None of the values below was calculated or measured; each is a machine-learned estimate of what the named method would yield. Some random noise has been added.

In the estimated HSE06 description of a nearest-neighbor Br_Si–Sb_Si pair in zinc-blende SiGe (F-43m, no. 216, ordered alloy structure), the pair binding energy (neutral defects, > 0 is attractive) is 1.02 eV.
Estimated work of separation (relaxed separated slabs minus the joined interface, per unit area, with the impurity on its preferred side) for the Au(001)/IrSi(011) interface with sulfur at a dose of 1.0e15 cm^-2 (remark: not checked against measurements) (estimated r²SCAN): 0.37 J m-2.
Method: estimated r²SCAN; property: segregation energy (final minus initial energy as the dopant leaves the semiconductor interior for the best interface site); structure: an interstitial palladium atom placed at the YPb₂ (relaxed from COD 1523371)-on-SiGe(110) interface (remark: an idealized interface); value: about -2.1 eV.
Note on a dopant-vacancy complex of composition C2InV in diamond cubic elemental silicon (remark: all defects neutral): overall binding energy with estimated HSE06 is about 2.9 eV.
The complex binding energy (neutral pair from neutral constituents, > 0 is attractive) for vanadium at an interstitial site adjacent to Mn replacing Cu in cuprite (dicopper oxide), according to estimated HSE06, is 1.5 eV.
In the case of an interface holding aluminum at a coverage of 0.88 ML between Sb(0001) and RuB₂(110) (remark: this method has passed no lab check, and failed one on pairs that react), the relaxed work of separation (cost per unit area of detaching the film, with the impurity on the more favourable face) from estimated r2SCAN+rVV10 is about 1.08 J m-2.
